ML estimates for known or invented materials

ML-r²SCAN predicts that a (110)-oriented surface of copper strontium tin selenide (SrCu2SnSe4) (space group I-42m, No. 121) has an ionisation energy of 4.74 eV. ML-r²SCAN gives TbDy (space group P-6m2, No. 187) a G-modulus of 27.4 GPa. an ML model of a learned potential predicts that 67.5SiO2–32.5La2O3 glass (mol%) has a ρ_mass of 4.50 g/cm3. ML-r²SCAN predicts that amorphous SiO2/HfO2 with an oxide layer of 75% Nb and 25% V (remark: a learned potential made the glass; this method failed a lab check; the HfO2 is largely crystalline) has a threshold voltage shift of -0.276 V. ML-r²SCAN gives C5H11NNiO7S (space group P21) an optical permittivity ε_opt of 2.64. an ML model of a dielectric-dependent hybrid + SOC gives the BaxPb1−xTiO3 (x = 0.5)/BaTiO3 heterojunction, coherently strained to (001)-oriented PrScO3 (remark: this method failed a lab check) a band offset CBM(BaTiO3) − CBM(Ba0.5Pb0.5TiO3) of 0.04 eV. ML-r²SCAN+rVV10 gives a stack of two FeI2 monolayers (remark: this method failed a lab check) an interlayer separation energy of 0.216 J m⁻². ML-RPBE predicts that a FeMn4Al(310) slab (space group C2/m, No. 12) has a C adsorption energy (RPBE) of 1.35 eV. ML-GGA-PBEsol gives InNiAsPd2 (space group Pm-3m, No. 221) a formation energy of -0.30 eV/atom. ML-r²SCAN gives Sr3TiCu3SiPd13 (space group Immm, No. 71) a formation energy of -0.51 eV/atom. ML-r²SCAN+rVV10 predicts that ZrSiS(001) on a SnO2(101) substrate (remark: this method failed a lab check) has a work of interfacial separation of 0.73 J m⁻². ML-r²SCAN+U and HSE06 gives double perovskite bismuth nickel manganese oxide (space group P21/c, No. 14) a low-frequency dielectric constant of 52.9. ML-r²SCAN gives a neutral missing N atom in DyTaN2S (space group P3m1, No. 156) (N-rich) a formation energy E_f of 3.05 eV. ML-r²SCAN gives a NdFe2Si2(213) slab (space group I4/mmm, No. 139) a surface energy per unit area of 1.63 J m⁻². ML-r²SCAN predicts that a neutral Sr vacancy in SrB2O4 (space group Fd-3m) (Sr-rich) has a formation energy E_f of 10.33 eV. ML-r²SCAN predicts that non-crystalline Ca71Nb21Fe8 (remark: a learned potential made the glass) has a mass density ρ_m of 2.42 g/cm3. ML-r²SCAN predicts that VCoSi/InGaAs2(001) has a specific interface energy γ_i of 1.70 J m⁻². ML-r²SCAN gives CaNiAu2Zn2 (space group P-3m1, No. 164) a plasma frequency of 5.60 eV. ML-r²SCAN+rVV10 gives Ni2B(101) on a CuInO2(01-12) substrate (remark: this method failed a lab check) a work of interfacial separation of 1.94 J m⁻². ML-r²SCAN+rVV10 with HSE06 band edges gives Fm-3m PbS(110) on P63/mmc BaAgSb(0001) a band offset VBM(PbS) − VBM(BaAgSb) of -1.23 eV. ML-r²SCAN predicts that In and Rh on each other's sites in In2RhF6 (space group I41/acd) (charge: 0) has an energy required to interchange two atoms on nearby lattice sites of 1.44 eV. ML-r²SCAN with HSE06 band edges gives ZrRh3/Si(110), with segregated Te (remark: this method failed a lab check) a Schottky barrier to the conduction band of 0.43 eV. ML-r²SCAN gives SrIn2P2 (space group P21/m) (remark: without LO-TO splitting) a maximum zone-center phonon frequency (no LO-TO splitting) of 293 1/cm. ML-r²SCAN predicts that Hg dissolved in Ta at 650 K has a segregation free energy at grain boundaries (ΔF_seg) of -0.49 eV.